Learned estimates of DFT results for materials that may not exist (not calculations).

Fr$_{3}$Rb$_{2}$IO$_{6}$ in C2/m, (11$\bar{2}$) slab, from the bulk band edges by ML-r2SCAN -> ionization potential (IP) 3.4 eV
K$_{2}$B$_{12}$H$_{12}$ in Fm$\bar{3}$, (111) slab, from the bulk band edges by ML-HSE06 -> ionization potential (IP) 7.9 eV
Rb$_{2}$Ti$_{3}$O$_{8}$ in P4bm, (100) slab, from the bulk band edges by ML-r2SCAN+U -> ionization potential (IP) 5.1 eV
Cu3AsS4 in Pmn21, (010) surface, from the bulk band edges by ML-r2SCAN -> ionization potential (IP) 5.0 eV
SrNbSO4 in Pbcm, (110) surface, from the bulk band edges by ML-r2SCAN -> ionization potential (IP) 4.7 eV
MgNiSnIrF$_{12}$ in R$\bar{3}$, (10$\bar{1}$1) slab, from the bulk band edges by ML-r2SCAN -> ionization potential (IP) 7.9 eV
NiPdF$_{5}$ in C2/c, (11$\bar{1}$) slab, from the bulk band edges by ML-HSE06 -> ionization potential (IP) 9.1 eV
C$_{6}$H$_{20}$N$_{2}$O$_{8}$P$_{2}$ in P2$_{1}$/c, (112) slab, from the bulk band edges by ML-r2SCAN -> ionization potential (IP) 7.1 eV
DyFeO$_{3}$ orthoferrite, (001) slab, from the bulk band edges by ML-r2SCAN+U (remark: 4f levels left out) -> ionization potential (IP) 5.7 eV
KCuPdO$_{2}$ in Imma, (001) slab, from the bulk band edges by ML-HSE06 -> ionization potential (IP) 2.9 eV
N$_{12}$H$_{8}$Ca$_{2}$S$_{6}$ in P2$_{1}$/c, (110) slab, from the bulk band edges by ML-r2SCAN+rVV10 -> ionization potential (IP) 5.9 eV
CScO(AsO$_{4}$) in C2/m, (001) slab, from the bulk band edges by ML-HSE06 -> ionization potential (IP) 8.3 eV